Surrogate-model predictions

{"formula": "I4/mcm Hf2Si(101) on Fm-3m Au(111)", "xc": "estimated r2SCAN+rVV10", "work of interfacial separation [J m⁻²]": 3.44}
{"formula": "Tl(0001) on top of Li-ended LiAlO2(101)", "xc": "estimated r2SCAN+rVV10", "remark": "this method failed a lab check: a work of adhesion's change between two substrates", "work of separation (WoS) [J m⁻²]": 0.37}
{"formula": "monoclinic NbTe2(20-1) on top of cubic AuZn(111)", "xc": "estimated r2SCAN+rVV10", "work of interfacial separation [J m⁻²]": 0.92}
{"formula": "cubic BaMoO3(100) on top of orthorhombic Ba2PdF6(100)", "xc": "estimated r2SCAN+rVV10", "remark": "this method failed a lab check: work of separation", "work of interfacial separation [J m⁻²]": 1.51}
{"formula": "tetragonal GeO2(101) on top of cubic K2O(111)", "xc": "estimated r2SCAN+rVV10", "work of interfacial separation [J m⁻²]": 0.63}
{"formula": "cubic Ni3Ge(100) on top of tetragonal Hf3Si2(100)", "xc": "estimated r2SCAN+rVV10", "work of interfacial separation [J m⁻²]": 5.24}
{"formula": "hexagonal Ti2GaC(0001) on top of cubic antiperovskite Na3OCl(100)", "xc": "estimated r2SCAN+rVV10", "remark": "this method failed a lab check: work of separation", "work of interfacial separation [J m⁻²]": 2.78}
{"formula": "Ni(001) on top of NaTaO3(010)", "xc": "estimated r2SCAN+rVV10", "remark": "this method failed a lab check: a work of adhesion's change between two substrates", "work of separation (WoS) [J m⁻²]": 0.82}